Machine-learning estimates, not calculations

B diffusing interstitially in β-Ga₂O₃ (singly positive) was studied in ML-r²SCAN, where its migration barrier equals 1.27 eV. B diffusing interstitially in ordered zinc-blende GeSi (net charge 0) was studied in ML-estimated HSE, where its migration barrier equals 0.81 eV. W diffusing interstitially in rutile GeO₂ (doubly positive) was studied in estimated r²SCAN, where its migration barrier equals 1.81 eV. Within ML-estimated r²SCAN, As migration by the interstitial mechanism in HfSiO4 [I41/amd] (zircon-type, charge +1) is found to have a migration barrier of 0.5 eV. Pd migration by the interstitial mechanism in ZrSiO4 [I41/amd] (zircon-type, charge +3) was studied in ML-predicted HSE, where its migration barrier equals 0.81 eV. N diffusing interstitially in polar orthorhombic HfO₂ (triply negative) was studied in ML-estimated HSE, where its migration barrier equals 1.31 eV. O migration by the vacancy mechanism in Ge [Fd-3m] (diamond-cubic, on Ge's site, paired with a vacancy of Ge, charge -1) was studied in estimated HSE, where its migration barrier equals 1.25 eV. Diffusion of the Ga_Ir-V_Ir complex in Ir was studied in estimated r²SCAN, where its migration barrier equals 2.37 eV.